compound, space group, case, theory, remark, result
Hg0.625Cd0.375S0.125Te0.875–Hg0.6875Cd0.3125Se0.1875Te0.8125 heterointerface grown on In0.8125Al0.1875Sb(001), -, -, ML-HSE06 + SOC, this method failed a lab check, conduction band lineup (Hg0.6875Cd0.3125Se0.1875Te0.8125 measured from Hg0.625Cd0.375S0.125Te0.875) -0.10 eV
monoclinic BaSrMo2N6, Cc, -, ML-HSE06, -, optical permittivity ε_opt 6.47
tetragonal Ti4MnRu3, P4/mmm, -, ML-r2SCAN, -, intraband plasma frequency 3.95 eV
triclinic MgSi2Se5, P1, -, ML-r²SCAN and r²SCAN+rVV10, -, optical permittivity ε_opt 5.33
Ca0.5Pb0.5Zr0.25Ti0.75O3–PbTiO3 heterointerface grown on SrZr0.5Sn0.5O3(001), -, -, an ML model of a dielectric-dependent hybrid + SOC, this method failed a lab check, valence band lineup (Ca0.5Pb0.5Zr0.25Ti0.75O3 measured from PbTiO3) -0.04 eV
trigonal Zr2Nb3Fe7, P-3m1, -, ML-r2SCAN, -, electron-phonon resistivity at 300 K 92 μΩ-cm
Ni (111) coating on LaInO3 (010), -, -, ML-r²SCAN+rVV10 with HSE06 band edges, -, barrier height Φ_Bn 1.99 eV
In0.625Ga0.375Sb/In0.25Al0.75As0.25Sb0.75 on In0.125Al0.875Sb(001), -, -, ML-HSE06 + SOC, this method failed a lab check, valence band lineup (In0.625Ga0.375Sb measured from In0.25Al0.75As0.25Sb0.75) 0.50 eV
amorphous ZrTe3, -, -, ML-r2SCAN, a learned potential made the glass, zero-frequency dielectric constant 24.8
rhombohedral Ag7Nb(SO4)6, R-3, -, ML-r2SCAN, -, predicted band gap 1.92 eV
I41/a BaAu2O4(100) on Fm-3m MgO(100), -, -, ML-r²SCAN+rVV10, this method failed a lab check, work of interfacial separation 0.99 J m-2
amorphous GeAsSbTe (atomic ratio Ge:As:Sb:Te = 38:8:31:23), -, -, ML-r²SCAN+rVV10, a learned potential made the glass, Young modulus 36.4 GPa
V3Se4, C2/m, -, ML-r2SCAN, without LO-TO splitting, top zone-centre optical mode 288 cm^-1
"amorphous Si–Al–K–O (24.2 at.% Si, 9.4 at.% Al, 2.5 at.% K and 63.8 at.% O)", -, -, ML-r2SCAN, a learned potential made the glass, zero-frequency dielectric constant 4.84
cubic Ni6AlSi, Fm-3m, "neutral missing aluminum atom (VAl), under aluminum-rich conditions", ML-r2SCAN, -, defect formation energy 3.51 eV
β-Al1.25In0.5Ga0.25O3–β-Ga2O3 heterointerface grown on β-Al1.25In0.25Ga0.5O3(−201), -, -, an ML model of a dielectric-dependent hybrid + SOC, this method failed a lab check, conduction band lineup (β-Ga2O3 measured from β-Al1.25In0.5Ga0.25O3) -0.59 eV
CrTa2O5N, P1, -, ML-HSE06, -, predicted band gap 3.26 eV
orthorhombic BaY2S4, Fddd, missing sulfur atom (VS), ML-DD-RSH-CAM, further charges may be stable, (0/-) defect level above the top of the valence band 3.68 eV
Hf3Ti8C7, P-3m1, (10-12) surface, ML-r2SCAN, -, WF 3.65 eV
hexagonal W3BSi2, P-6m2, -, ML-r2SCAN, -, K_0 266 GPa
monoclinic AgMgCdGaS4, Pc, -, "ML-r²SCAN, without spin-orbit coupling, over all directions", -, electron band mass 0.236 m_e
monoclinic TbAg3Te3, C2/m, -, ML-HSE06, 4f levels left out, predicted band gap 1.31 eV
monoclinic Si9O2N6, P21, -, ML-TASK, -, predicted band gap 1.87 eV
rhombohedral KNdTeSe, R3m, missing potassium atom (VK), ML-HSE06, further charges may be stable; 4f levels left out, (0/-) defect level above the top of the valence band 0.07 eV
InP–AlSb0.75As0.25 heterointerface grown on In0.625Al0.375As(001), -, -, ML-HSE06 + SOC, this method failed a lab check, valence band lineup (InP measured from AlAs0.25Sb0.75) -0.63 eV
"amorphous Mg–Al–O–N (34.6 at.% Mg, 16.3 at.% Al, 28.9 at.% O and 20.1 at.% N)", -, -, ML-r²SCAN with HSE06's shift, a learned potential made the glass; this method failed a lab check, predicted E_Tauc 3.21 eV
β-Ga1.5Al0.5O3–β-In0.5Al0.5GaO3 heterointerface grown on β-Al1.5Ga0.5O3(010), -, -, an ML model of a dielectric-dependent hybrid + SOC, this method failed a lab check, conduction band lineup (β-Al0.5In0.5GaO3 measured from β-Al0.5Ga1.5O3) -0.75 eV
cubic HfTiN2, Fd-3m, -, ML-r2SCAN, -, enthalpy of formation -1.91 eV per atom
monoclinic ZrO2, P21/c, "(001) surface, from the bulk band edges", ML-r2SCAN, -, ionisation energy 7.60 eV
Pd (001) coating on Mo2N (101), -, -, ML-r²SCAN+rVV10, this method failed a lab check, work of separation (WoS) 3.67 J m-2
crystalline MgZrN2/a-HfO2 interface, -, -, ML-r2SCAN, a learned potential made the glass; this method failed a lab check, effective metal work function 3.97 eV
"amorphous In–Sn–Si–O (21.8 at.% In, 8.1 at.% Sn, 7 at.% Si and 63 at.% O)", -, -, ML-r²SCAN+rVV10, a learned potential made the glass, mass per unit volume 5.99 g cm⁻³